# A fitted model's guesses for real and hypothetical materials

When Zr0.49Hf0.3Ge0.21O2 glass is calculated with ML-r2SCAN with HSE06's shift (remark: a learned potential made the glass; this method failed a lab check), the estimated Tauc gap is 5.2 eV. We ran ML-r2SCAN with HSE06's shift on HfAlOxNy glass (Hf:Al = 62:38, O:N = 86:14) (remark: a learned potential made the glass; this method failed a lab check) and found that its estimated Tauc gap is 4.4 eV. We ran ML-r2SCAN with HSE06's shift on Hf0.61W0.2Zr0.19O2.2 glass (remark: a learned potential made the glass; this method failed a lab check) and found that its estimated Tauc gap is 4.2 eV. We ran ML-r2SCAN with HSE06's shift on amorphous Zr95Bi5 oxide (remark: a learned potential made the glass; this method failed a lab check) and found that its estimated Tauc gap is 4.8 eV. When Zr0.39Ge0.13As0.27P0.21 glass is calculated with ML-r2SCAN with HSE06's shift (remark: a learned potential made the glass; this method failed a lab check), the estimated Tauc gap is 2.2 eV. We ran ML-r2SCAN with HSE06's shift on amorphous Sn66W24Ga10 oxide (remark: a learned potential made the glass; this method failed a lab check) and found that its estimated Tauc gap is 3.4 eV. When Al0.37Hf0.32Si0.19Zr0.12O1.815 glass is calculated with ML-r2SCAN with HSE06's shift (remark: a learned potential made the glass; this method failed a lab check), the estimated Tauc gap is 5.7 eV. When Ga0.46In0.03Se0.51 glass is calculated with ML-r2SCAN with HSE06's shift (remark: a learned potential made the glass; this method failed a lab check), the estimated Tauc gap is 1.5 eV. We ran ML-r2SCAN with HSE06's shift on amorphous Y80N20 oxide (remark: a learned potential made the glass; this method failed a lab check) and found that its estimated Tauc gap is 4.1 eV. When B0.58Si0.39Al0.03O1.695 glass is calculated with ML-r2SCAN with HSE06's shift (remark: a learned potential made the glass; this method failed a lab check), the estimated Tauc gap is 8.1 eV. We ran ML-r2SCAN with HSE06's shift on Pb0.09As0.31Se0.22S0.38 glass (remark: a learned potential made the glass; this method failed a lab check) and found that its estimated Tauc gap is 1.7 eV. When In0.27Te0.42Se0.31 glass is calculated with ML-r2SCAN with HSE06's shift (remark: a learned potential made the glass; this method failed a lab check), the estimated Tauc gap is 0.9 eV. We ran ML-r2SCAN with HSE06's shift on Sb0.08B0.48Te0.16S0.28 glass (remark: a learned potential made the glass; this method failed a lab check) and found that its estimated Tauc gap is 1.6 eV. We ran ML-r2SCAN with HSE06's shift on Sb0.14Se0.74S0.12 glass (remark: a learned potential made the glass; this method failed a lab check) and found that its estimated Tauc gap is 1.3 eV. When Zr0.92Al0.08O1.96 glass is calculated with ML-r2SCAN with HSE06's shift (remark: a learned potential made the glass; this method failed a lab check), the estimated Tauc gap is 5.1 eV. When Hf0.37La0.36Nb0.27O1.955 glass is calculated with ML-r2SCAN with HSE06's shift (remark: a learned potential made the glass; this method failed a lab check), the estimated Tauc gap is 4.6 eV. When Ge0.26Te0.16Se0.58 glass is calculated with ML-r2SCAN with HSE06's shift (remark: a learned potential made the glass; this method failed a lab check), the estimated Tauc gap is 1.3 eV. When P0.22Te0.68S0.1 glass is calculated with ML-r2SCAN with HSE06's shift (remark: a learned potential made the glass; this method failed a lab check), the estimated Tauc gap is 0.6 eV. When Ta0.09Sb0.1Te0.63Se0.18 glass is calculated with ML-r2SCAN with HSE06's shift (remark: a learned potential made the glass; this method failed a lab check), the estimated Tauc gap is 0.7 eV. We ran ML-r2SCAN with HSE06's shift on Si0.68Hf0.2P0.12O2.06 glass (remark: a learned potential made the glass; this method failed a lab check) and found that its estimated Tauc gap is 6.5 eV. We ran ML-r2SCAN with HSE06's shift on TaSnOxNy glass (Ta:Sn = 54:46, O:N = 70:30) (remark: a learned potential made the glass; this method failed a lab check) and found that its estimated Tauc gap is 3.1 eV. We ran ML-r2SCAN with HSE06's shift on In0.89Zn0.06W0.05O1.545 glass (remark: a learned potential made the glass; this method failed a lab check) and found that its estimated Tauc gap is 2.3 eV. When SiScOxNy glass (Si:Sc = 83:17, O:N = 61:39) is calculated with ML-r2SCAN with HSE06's shift (remark: a learned potential made the glass; this method failed a lab check), the estimated Tauc gap is 4.7 eV. When LaSiGeOxNy glass (La:Si:Ge = 39:32:29, O:N = 82:18) is calculated with ML-r2SCAN with HSE06's shift (remark: a learned potential made the glass; this method failed a lab check), the estimated Tauc gap is 4.6 eV. When Al0.54Ta0.46O1.96 glass is calculated with ML-r2SCAN with HSE06's shift (remark: a learned potential made the glass; this method failed a lab check), the estimated Tauc gap is 4.9 eV. When Ba0.32Sb0.23Te0.05S0.4 glass is calculated with ML-r2SCAN with HSE06's shift (remark: a learned potential made the glass; this method failed a lab check), the estimated Tauc gap is 1.8 eV. When Pb0.07As0.17Te0.53S0.23 glass is calculated with ML-r2SCAN with HSE06's shift (remark: a learned potential made the glass; this method failed a lab check), the estimated Tauc gap is 0.7 eV. When amorphous Sb54Ge15Te24Se7 is calculated with ML-r2SCAN with HSE06's shift (remark: a learned potential made the glass; this method failed a lab check), the estimated Tauc gap is 0.3 eV. When Ge0.25Te0.53S0.22 glass is calculated with ML-r2SCAN with HSE06's shift (remark: a learned potential made the glass; this method failed a lab check), the estimated Tauc gap is 0.8 eV. When BSiYOxNy glass (B:Si:Y = 54:24:22, O:N = 95:5) is calculated with ML-r2SCAN with HSE06's shift (remark: a learned potential made the glass; this method failed a lab check), the estimated Tauc gap is 6.1 eV. We ran ML-r2SCAN with HSE06's shift on Al0.05Se0.27S0.68 glass (remark: a learned potential made the glass; this method failed a lab check) and found that its estimated Tauc gap is 2.0 eV. When La0.67Hf0.25Zn0.08O1.585 glass is calculated with ML-r2SCAN with HSE06's shift (remark: a learned potential made the glass; this method failed a lab check), the estimated Tauc gap is 5.1 eV.